Estimated by a model fitted to DFT

crystal & theory & ideal work of separation (W_sep) [J/m²] \\
\hline
cubic BaSnO3(110) with a tetragonal MnF2(100) overlayer & estimated r²SCAN+rVV10 & 1.54 \\
B2 HoRh(100) with a tetragonal TiSb2(112) overlayer & estimated r²SCAN+rVV10 & 3.22 \\
fcc Au(111) with an orthorhombic BaPd(111) overlayer & estimated r²SCAN+rVV10 & 1.92 \\
hexagonal NbSe2(0001) with a trigonal Ni2In3(01-11) overlayer & estimated r²SCAN+rVV10 & 1.16 \\